Calculated results with some random noise added

Formula  Space group  Case  Theory  Remark  Result
alpha-Al$_2$O$_3$  -  Cl–F defect pair (ClO–FO)  approximate HSE06  -  binding energy (positive if they attract) (Cl_O(+1) + F_O(-1) → Cl_O–F_O(0)) 0.82 eV
molybdenite (MoS$_2$)  P6$_3$/mmc, #194  C–P defect pair (CS–PS)  approximate HSE06  C_S–P_S(-2) has its parts in two layers  transition level below conduction band (-1/-2) -0.18 eV
monoclinic InGaZnO$_4$  P2/m, #10  interstitial vanadium diffusion, ordered crystalline, net charge +4, unpaired electrons: 1  approximate r²SCAN  In r2SCAN a form with the displaced host atom further from the guest, or the host further rearranged, lies up to 0.4 eV below the lowest compact form  migration barrier (along [0 1 0]) 0.89 eV
beta-Ga$_2$O$_3$  -  Be–Si defect pair (BeGa–SiGa)  approximate HSE06  -  binding energy (positive if they attract) (Be_Ga(-1) + Si_Ga(+1) → Be_Ga–Si_Ga(0)) 0.24 eV
CuAu-I ordered In$_{0.5}$Ga$_{0.5}$As  P$\bar{4}$m2, #115  S–vacancy defect pair (SAs–VAs), atomically ordered alloy  approximate HSE06  -  binding energy (positive if they attract) (S_As(+1) + v_As(+1) → S_As–v_As(+2)) 0.12 eV
B4 ZnO  -  Ga–S defect pair (GaZn–SO)  approximate HSE06  -  binding energy (positive if they attract) (Fermi level at mid-gap) -0.48 eV
monoclinic ZrO2  P21/c  La on Zr's site next to Nb on Zr's site  approximate HSE06  the host may rearrange around La_Zr–Nb_Zr(+2)  transition level above valence band (+2/+1) 0.32 eV
monoclinic HfO$_2$  P2$_1$/c, #14  Y–Cu defect pair (Y$_{Hf}$–Cu$_{i}$)  approximate HSE06  -  binding energy (positive if they attract) (Y_Hf(-1) + Cu_i(+1) → Y_Hf–Cu_i(0)) 0.49 eV
4H-SiC  P63mc  F on C's site next to a vacancy of C  approximate HSE06  at or just beyond a band edge in HSE06  transition level above valence band (+4/+3) 0.11 eV
diamond cubic Si  Fd$\bar{3}$m, #227  In–Ni defect pair (In$_{Si}$–Ni$_{i}$)  approximate HSE06  -  binding energy (positive if they attract) (between neutral defects) 0.31 eV
cubic Sc$_2$O$_3$  -  N–N defect pair (NO–NO)  approximate HSE06  -  binding energy (positive if they attract) (N_O(0) + N_O(+1) → N_O–N_O(+1)) 3.28 eV
bixbyite In2O3  Ia-3  Sn on In's site next to interstitial O  approximate HSE06  -  binding energy (positive if they attract) (Fermi level at mid-gap) 0.21 eV
alpha-quartz SiO$_2$  P3$_2$21, #154  C–O defect pair (C$_{Si}$–O$_{i}$)  approximate HSE06  the host may rearrange around C_Si–O_i(+2)  binding energy (positive if they attract) (C_Si(+1) + O_i(+1) → C_Si–O_i(+2)) 1.59 eV
rhombohedral LaAlO$_3$  R$\bar{3}$c, #167  N–vacancy defect pair (NO–VO)  approximate HSE06  -  transition level above valence band (0/-1) 3.86 eV
trigonal GeO$_2$  P3$_1$21, #152  Be$_{i}$ migration, α-quartz, doubly positive  approximate HSE06  -  migration barrier (along [0 0 1]) 0.44 eV
cubic Cu$_2$O  Pn$\bar{3}$m, #224  Pd$_{i}$ migration, cuprite, net charge 0  approximate r²SCAN  -  migration barrier (in all three dimensions) 0.24 eV